# Surrogate-model predictions for possibly hypothetical materials (not calculations)

Within ML-r2SCAN meta-GGA, Al3CuTi6 [P21/m, monoclinic] is found to have an imaginary part of the interband dielectric function at 2 eV of 22.7.